Estimated by a model fitted to DFT

TiTc(100) with a Cr(110) overlayer; ML-r2SCAN+rVV10; work of separation: 5 J/m²
I4/mcm Zr2Ni(110) on Fm-3m LiBr(100); ML-r2SCAN+rVV10 (remark: this method failed a lab check: work of separation); work of separation: 0.8 J/m²
Fm-3m NaBr(110) on R-3m CuGaO2(01-12); ML-r2SCAN+rVV10; work of separation: 0.4 J/m²
SrCuAs(10-10) with a TiO(201) overlayer; ML-r2SCAN+rVV10 (remark: this method failed a lab check: work of separation); work of separation: 1.5 J/m²
MoO3(100) with an YPd3(110) overlayer; ML-r2SCAN+rVV10 (remark: this method failed a lab check: work of separation); work of separation: 2.4 J/m²
ZrTe5(010) with a Ti5Al2C3(0001) overlayer; ML-r2SCAN+rVV10; work of separation: 2.3 J/m²
NaCl(100) with a Hf2S(0001) overlayer; ML-r2SCAN+rVV10 (remark: this method failed a lab check: work of separation); work of separation: 0.4 J/m²